Surrogate-model predictions

| Compound | Space group | Case | Method | Remark | Result |
|---|---|---|---|---|---|
| β-Si3N4 | - | nearest-neighbor pair of Sr on the Si site and Si replacing a N atom | estimated HSE06 | - | binding energy (positive if they attract) (Si_N(+1) + Sr_Si(0) → Si_N–Sr_Si(+1)) 3.97 eV |
| ZrSiO4 | I41/amd | N_O–V_O pair in the 0 charge state, zircon-type | surrogate HSE06 | - | rate-limiting migration barrier 3.37 eV |
| monoclinic Ga2O3 | - | Ge_Ga-O_Ga complex | ML-estimated HSE06 | - | pair binding energy at total charge 0 0.74 eV |
| monoclinic HfO2 | P21/c | Y_Hf-V_Hf pair | estimated HSE06 | shallow levels aren't counted | transition level for -1/-3 relative to the VBM 2.16 eV |